A fitted model's guesses for known or invented materials (not simulated directly):

ML-HSE06 hybrid DFT run on amorphous germanium aluminum yttrium oxynitride (Al/(Ge+Al+Y) = 0.2, Y/(Ge+Al+Y) = 0.05, N/(N+O) = 0.3) (remark: a learned potential made the glass) finished: estimated band gap including tail states = 3.7 eV
ML-DD-RSH-CAM run on Zr3Ag8SnTe4O8 (space group P-1), Ag vacancy (remark: further charges may be stable) finished: E(0/-1) - E_VBM = 0.0 eV
ML-r²SCAN+rVV10 run on amorphous La38B36S26 oxynitride with 39% N (remark: a learned potential made the glass) finished: modulus of elasticity in tension = 71 GPa
ML-r²SCAN+rVV10 run on Re(0001)/Ti-terminated tetragonal perovskite-type PbTiO3(100) (remark: this method failed a lab check) finished: separation work = 1.9 J/m^2
ML-r²SCAN+rVV10 run on PtCoO2(0001) [R-3m]/RuB2(001) [Pmmn], fit 2 (remark: this method failed a lab check) finished: ideal work of separation (W_sep) = 5.7 J/m^2
ML-r2SCAN meta-GGA run on a-Al0.86Si0.14O1.57 (remark: a learned potential made the glass) finished: low-frequency dielectric constant = 8
ML-r²SCAN+rVV10 run on BaZrO3(100) [Pm-3m]/MgF2(100) [P42/mnm] (remark: this method failed a lab check) finished: ideal work of separation (W_sep) = 0.9 J/m^2
ML-BEEF-vdW, on RPBE's structures run on tetragonal C1 In2 N2 Sc1 (space group #121), (110) slab finished: ΔE_ads of H* (DFT, BEEF-vdW) = -0.9 eV
ML-r2SCAN meta-GGA run on amorphous aluminum lanthanum strontium oxynitride (La/(Al+La+Sr) = 0.19, Sr/(Al+La+Sr) = 0.04, N/(N+O) = 0.34) (remark: a learned potential made the glass) finished: estimated band gap including tail states = 2.9 eV
ML-r²SCAN with HSE06 band edges run on monoclinic S2 Se1 Zn3 (space group #9), Al-for-Zn substitution (AlZn) (remark: further charges may be stable) finished: E(+1/0) - E_VBM = 3.0 eV
ML-r²SCAN+rVV10 run on ScAl3(111) [Pm-3m]/PtSi(011) [Pnma] (remark: this method failed a lab check) finished: ideal work of separation (W_sep) = 2.3 J/m^2
ML-r2SCAN meta-GGA run on La4NbO4(FeO4)3 (space group P1) finished: estimated electronic band gap = 0.4 eV
ML-r²SCAN+rVV10 run on amorphous Ti37Zr36Mo27 oxide (remark: a learned potential made the glass) finished: E_form = -3.1 eV/atom
ML-r2SCAN meta-GGA run on Ca3SnTe4 (space group Cmmm), (100) surface finished: surface energy = 0.3 J/m^2
ML-r²SCAN+rVV10 with HSE06 band edges run on CrGeTe3(0001) [R-3]/Li3As(10-10) [P63/mmc] junction finished: valence band offset E_v(CrGeTe3) − E_v(Li3As) = -0.4 eV
ML-r2SCAN meta-GGA run on amorphous aluminum silicon lanthanum oxynitride (Si/(Al+Si+La) = 0.45, La/(Al+Si+La) = 0.04, N/(N+O) = 0.22) (remark: a learned potential made the glass) finished: low-frequency dielectric constant = 8
ML-r2SCAN meta-GGA run on crystalline Zr3TiN4 on amorphous ZrO2 with 7 O/nm² between them (remark: a learned potential made the glass) finished: work of separation W_sep without relaxation = 5.0 J/m^2
ML-r2SCAN meta-GGA run on Na4Cd2SiSe8O (space group P64) finished: high-frequency dielectric constant = 5.3
ML-r²SCAN with HSE06 band edges run on cubic ordered Mg0.75Zn0.25S (space group #215), Tm-for-Zn substitution (TmZn), defect formation energy minimized over growth conditions (remark: further charges may be stable) finished: formation energy with the Fermi level at midgap = 0.5 eV
ML-HSE06 hybrid DFT run on orthorhombic Ga2 O5 Se1 (space group #41) finished: estimated electronic band gap = 5.3 eV
ML-r²SCAN+rVV10 with HSE06 band edges run on NbN(100) [Fm-3m] on MgF2(110) [P42/mnm] (remark: this method failed a lab check) finished: Φ_Bn = 1.9 eV
ML-r²SCAN+U run on Cs2Pu3O6 (space group C2/m) finished: E_f = -2.9 eV/atom
ML-r²SCAN+rVV10 with HSE06 band edges run on Cmc21 BaZnF4(010) on F-43m BeSe(100), fit 2 finished: valence band offset E_v(BaZnF4) − E_v(BeSe) = -4.8 eV
ML-r2SCAN meta-GGA run on Sn3Tc on an a-SiO2 substrate (remark: a learned potential made the glass) finished: work of separation W_sep without relaxation = 0.0 J/m^2
ML-r2SCAN meta-GGA run on monoclinic As1 O5 P1 (space group #9) (remark: without LO-TO splitting) finished: ω_max(Γ) = 1184 1/cm
ML-r²SCAN+D3 run on a-S0.71Ga0.21As0.08 (remark: a learned potential made the glass) finished: estimated bandgap energy with band tails omitted = 1.7 eV
ML-r²SCAN+U and HSE06 run on rhombohedral Cu2 Mn1 O6 Ti1 (space group #148) finished: high-frequency dielectric constant = 7.8
ML-r²SCAN+U run on Hg5CoO6 (space group C2/c) finished: hole effective mass = 2.8 m₀
ML-r2SCAN meta-GGA run on Mn7Ni4Al5 (space group P-43m), (111) surface finished: surface energy = 1.8 J/m^2
ML-r²SCAN+rVV10 with HSE06 band edges run on Fm-3m Cu(111) on Pm-3m ScF3(110) (remark: this method failed a lab check) finished: Φ_Bn = 2.2 eV
ML-r²SCAN+rVV10 run on monoclinic P3 Rb5 Sn1 (space group #14), temperature: 300 finished: lattice contribution to the thermal conductivity at 300 K (directional average, single isotope per element, r2SCAN + BTE) = 0.4 W/m·K
ML-r²SCAN+rVV10 with HSE06 band edges run on InGaAs2(112) [P-4m2] [zincblende (110)]/AgAlSe2(101) [I-42d] junction finished: valence band offset E_v(InGaAs2) − E_v(AgAlSe2) = 1.0 eV